Sr₂ZnGa₃ (space group Fmmm) | ML-r²SCAN | formation energy from the elements: -0.50 eV per atom
K₄Mn₃F₁₀ (space group I4/mmm) | ML-r2SCAN+U | formation energy from the elements: -3.04 eV per atom